Neural-network predictions for real and hypothetical materials.

[ML-r2SCAN+rVV10] Fr2Cs2CdBi2Cl12 (No. 2): modulus of elasticity = 20.7 GPa
[ML-r²SCAN] TlYTe2 (No. 166): modulus of elasticity = 51 GPa